LaCdAsSe (P3m1) by ML-r²SCAN+rVV10 → effective mass of electrons 0.47 m_0
Gd17BiO27 (P3) by ML-r2SCAN meta-GGA → effective mass of electrons 3.0 m_0